Estimated by a model fitted to DFT

At the estimated r2SCAN+rVV10 level, tetragonal Hf3Te2 (001) deposited on orthorhombic K2S3 (110) (remark: this method failed a lab check: work of separation) shows a work per unit area to separate the interface into two free surfaces of 0.22 J/m2.

According to estimated r2SCAN+rVV10, bcc Mo (100) deposited on hexagonal Ta5N6 (0001) has a work per unit area to separate the interface into two free surfaces of 2.79 J/m2.

At the estimated r2SCAN+rVV10 level, CaCu5-type ThIr5 (10-10) deposited on orthorhombic Fe3C (010) shows a work per unit area to separate the interface into two free surfaces of 5.4 J/m2.

According to estimated r2SCAN+rVV10, the interface between Zr (0001) and VC (001) (rock salt structure) (remark: this method has passed no lab check, and failed one on pairs that react) has a reversible work per unit area to separate the interface into two free surfaces of 4.07 J/m2.